BeMnCaP₂ [P3̄m1] by ML-r2SCAN meta-GGA -> Debye temperature θ_D from the average phonon frequency 506 K
ZnPa₂Ge [Amm2] by ML-r2SCAN meta-GGA -> interband imaginary permittivity ε″ at 3 eV 13